Learned estimates of DFT results for possibly hypothetical materials:

[ML-r²SCAN+rVV10] monoclinic Ra₂HfTe₄ (space group P2₁/m): characteristic Debye temperature Θ = 111 K
[ML-r2SCAN meta-GGA] hexagonal ordered Ba₀.₅Ca₀.₅Al₂Ge₂Pd₉ (space group P6̄m2): characteristic Debye temperature Θ = 301 K